Estimates for ideal, clean interfaces

formula	method	remark	work of separation [J/m^2]
P4/mmm FePd(001) on Fd-3m Si(100)	surrogate r²SCAN+rVV10	this method failed a lab check: work of separation	4.59
film of Ti(0001) on MnP-type NiSi(011)	surrogate r²SCAN+rVV10	this method has passed no lab check, and failed one on pairs that react	4.4
cubic RhSi(111) on cubic BeS(111)B	surrogate r²SCAN+rVV10	this method failed a lab check: work of separation	2.05
rhombohedral MoS₂(0001) on rhombohedral RbSmSe₂(0001)	surrogate r²SCAN+rVV10	-	0.3